Estimated by a model fitted to DFT

We ran surrogate r2SCAN on interstitial As diffusion in 3C-silicon carbide (-1 charge state) and found that its migration barrier is 1.77 eV.

When the Y-vacancy pair (Y(Zr)–V(Hf)) in HZO (Pc) (chemically ordered alloy) is calculated with ML-estimated HSE06, the binding energy Eb for Y(Zr)^{-} + V(Hf)^{4-} ⇌ (Y(Zr)-V(Hf))^{5-} (> 0 is attractive) is -0.4 eV.